Co$_5$SbO$_8$ (C2/c) / ML-r²SCAN (remark: without LO-TO splitting) / highest optical phonon frequency at Γ: 668 cm⁻¹
ScGaO$_3$ (P6$_3$/mmc) / ML-r²SCAN (remark: without LO-TO splitting) / highest optical phonon frequency at Γ: 730 cm⁻¹
ZnTa$_2$O$_6$ (zinc tantalate) (Imm2) / ML-r²SCAN (remark: without LO-TO splitting) / highest optical phonon frequency at Γ: 902 cm⁻¹
MgMnVF$_6$ (P4$_2$nm) / ML-r2SCAN+U (remark: without LO-TO splitting) / highest optical phonon frequency at Γ: 527 cm⁻¹
Cs4La3CeS8 (R-3m) / ML-r2SCAN+rVV10 (remark: without LO-TO splitting) / highest optical phonon frequency at Γ: 258 cm⁻¹
ScTl$_3$Ag$_4$OF$_8$ (P6$_3$/mmc) / ML-r²SCAN (remark: without LO-TO splitting) / highest optical phonon frequency at Γ: 604 cm⁻¹
Zr$_3$Te$_8$O$_{22}$ (P$\bar{1}$) / ML-r²SCAN (remark: without LO-TO splitting) / highest optical phonon frequency at Γ: 854 cm⁻¹
CaBe2Ge2-type LaPt$_2$Ge$_2$ / ML-r²SCAN (remark: without LO-TO splitting) / highest optical phonon frequency at Γ: 223 cm⁻¹
Mg$_3$HfO$_5$ (Pc) / ML-r²SCAN (remark: without LO-TO splitting) / highest optical phonon frequency at Γ: 739 cm⁻¹
Ba$_9$Sb$_2$Ir$_3$O$_{19}$ (I4/mcm) / ML-r²SCAN (remark: without LO-TO splitting) / highest optical phonon frequency at Γ: 733 cm⁻¹
NbO$_2$Br (niobium dioxide bromide) (Pnma) / ML-r2SCAN+rVV10 (remark: without LO-TO splitting) / highest optical phonon frequency at Γ: 878 cm⁻¹
Li$_4$Sc$_3$BiMoS$_{10}$ (R$\bar{3}$m) / ML-r2SCAN+rVV10 (remark: without LO-TO splitting) / highest optical phonon frequency at Γ: 383 cm⁻¹